the P6$_{3}$mc BeO(10-10)/P4/nmm BaHfP$_{2}$(001) interface was studied in ML-r²SCAN+rVV10 (remark: this method failed a lab check), where its work of separation equals 0.61 J/m².
Within ML-r²SCAN+rVV10, the P-42$_{1}$c Pd$_{4}$S(001)/Fd-3m LiGa(111) interface (remark: this method failed a lab check) is found to have a work of separation of 3.14 J/m².
Within ML-r²SCAN+rVV10, the Pnma Sr$_{3}$GeO(010)/R-3m RbLaSe$_{2}$(0001) interface (remark: this method failed a lab check) is found to have a work of separation of 0.70 J/m².
Within ML-r²SCAN+rVV10, the Pnma Sb$_{2}$S$_{3}$(100)/Amm2 KNbO$_{3}$(010) interface (remark: this method failed a lab check) is found to have a work of separation of 0.43 J/m².